Q: What does ML-r2SCAN with HSE06's shift give for lanthanum tellurium oxide glass (Te/(La+Te) = 0.29) (remark: a learned potential made the glass; this method failed a lab check)?
A: The predicted E_g (Tauc) is 3.83 eV.

Task: estimate the ML-r2SCAN+rVV10 result for amorphous Zn65Hf19Fe16 oxide (remark: a learned potential made the glass).
Answer: density 6.54 g/cc

Q: What does ML-r2SCAN give for YSc₂AlS₆ [R3]?
A: The bulk elastic modulus is 86 GPa.

Q: What does ML-r2SCAN+rVV10 give for ZnBeS2 [Pmn21]?
A: The electron band mass is 0.46 m0.

Q: What does ML-r2SCAN give for Sr3Mg2Sc2As2O5 [I4/mmm]?
A: The predicted E_g is 1.58 eV.

Q: What does ML-r2SCAN give for NaAg₂Hg [Pmma]?
A: The bulk resistivity at room temperature is 10.1 micro-ohm cm.

Q: What does ML-r2SCAN+rVV10 with HSE06 band edges give for the Fm3̄m cadmium fluoride (110)/Fm3̄m barium sulfide (100) heterojunction?
A: The hole barrier from CdF₂ into BaS is -3.56 eV.

Task: estimate the ML-r2SCAN+rVV10 result for tantalum hafnium indium zinc oxide glass (Hf/(Ta+Hf+In+Zn) = 0.15, In/(Ta+Hf+In+Zn) = 0.12, Zn/(Ta+Hf+In+Zn) = 0.06) (remark: a learned potential made the glass).
Answer: density 7.82 g/cc

Q: What does ML-r2SCAN give for MnCo₆Hf₅ [P3̄m1]?
A: The bulk elastic modulus is 163 GPa.

Task: estimate the ML-HSE06 on a learned potential's paths result for Siᵢ diffusion in CoSi₂ (cobalt disilicide) [P6₂22] (path: the easiest).
Answer: diffusion barrier 1.09 eV

Q: What does ML-r2SCAN give for Bi₂Si₃O₉ [P6₃/m] (T = 300 K)?
A: The lattice thermal conductivity without isotope scattering is 2.78 W/(m·K).

Task: estimate the ML-r2SCAN with HSE06 band edges result for vanadium digermanide in contact with 3C-SiC(100) (remark: this method failed a lab check).
Answer: Φ_Bn 0.43 eV

Task: estimate the ML-r2SCAN result for a neutral vacancy on the Zr sublattice (VZr) in Zr₃Al [Pm3̄n] (zirconium-rich environment).
Answer: E_form 2.23 eV

Task: estimate the ML-DD-RSH-CAM result for Ga on Zr's site in Zr3GeO8 [I-42m] (remark: further charges may be stable).
Answer: (0/+) thermodynamic transition level above the valence band edge 1.29 eV

Task: estimate the ML-r2SCAN result for AmPdH4 [Cmcm].
Answer: bulk resistivity at room temperature 39.2 micro-ohm cm

Q: What does ML-r2SCAN give for La₆CoSn₂S₁₄ [R32]?
A: The predicted E_g is 1.28 eV.

Q: What does ML-r2SCAN give for titanium monosulfide in contact with 6H-SiC(0001)?
A: The areal energy density of the interface is 1.65 J/m².

Q: What does ML-DD-r2SCANH with spin-orbit coupling give for Mn₂SnO₅ [Amm2]?
A: The predicted E_g is 2.83 eV.

Q: What does ML-r2SCAN+rVV10 give for ZnNdGaO₄ [R3m] (remark: without LO-TO splitting)?
A: The highest phonon wavenumber at q = 0 (without LO–TO splitting) is 686 cm-1.

Q: What does ML-r2SCAN give for an AgAl/a-HfO₂ stack, with 7 interfacial O atoms per nm² (remark: a learned potential made the glass; this method failed a lab check)?
A: The effective work function of the metal on the dielectric is 3.90 eV.

Task: estimate the ML-r2SCAN with HSE06's shift result for strontium hafnium yttrium oxide glass (Hf/(Sr+Hf+Y) = 0.38, Y/(Sr+Hf+Y) = 0.04) (remark: a learned potential made the glass; this method failed a lab check).
Answer: predicted E_g (Tauc) 5.01 eV

Q: What does ML-r2SCAN with HSE06 band edges give for a F dopant on an O site (FO) in W₂O₃(PO₄)₂ [Pnma] (at the chemical potential limit most favorable to the defect) (remark: further charges may be stable)?
A: The midgap formation energy is -1.11 eV.

Q: What does ML-r2SCAN+rVV10 give for a film of thallium(0001) on niobium pentoxide (110) (remark: this method failed a lab check)?
A: The work of separation W_sep is 0.59 J/m².

Q: What does an ML model of a dielectric-dependent hybrid + SOC give for LaGa0.5Sc0.5O3/KTaO3 on Ba0.5Sr0.5TiO3(001) (remark: this method failed a lab check)?
A: The electron barrier from LaGa₀.₅Sc₀.₅O₃ into KTaO₃ is -2.96 eV.

Q: What does ML-HSE06, on the structure from r2SCAN+rVV10 give for MgB₂O₄ (magnesium metaborate) [Cmce]?
A: The high-frequency dielectric constant (HSE06) is 2.85.

Q: What does ML-r2SCAN+U+rVV10 give for Sc2VPb9S8O4 [Pm]?
A: The predicted E_g is 0.71 eV.

Q: What does ML-HSE06 give for the (010) surface of Na4MgAlAs3 [P21/c] (from the bulk band edges)?
A: The valence band maximum below the vacuum level is 3.52 eV.

Task: estimate the ML-RPBE result for a (4 1 1)-oriented Ti₂As surface [I4/mmm].
Answer: H adsorption energy (RPBE) -1.09 eV

Task: estimate the ML-r2SCAN+rVV10 result for bilayer ZrBr2Te3 (remark: this method failed a lab check).
Answer: ideal work of separation 0.251 J/m²

Task: estimate the ML-r2SCAN result for BaSrBe₂Ge₄As₈ [Cc] (T = 300 K).
Answer: lattice thermal conductivity without isotope scattering 1.75 W/(m·K)

Q: What does ML-r2SCAN+U give for TiWSiO₄(PO₄)₂ [P1̄]?
A: The effective mass of a hole (m*_h) is 7.0 m0.

Q: What does ML-r2SCAN+rVV10 give for a (1 1 2)-oriented HgZnTe₂ surface [P4̄m2]?
A: The valence band maximum below the vacuum level is 5.25 eV.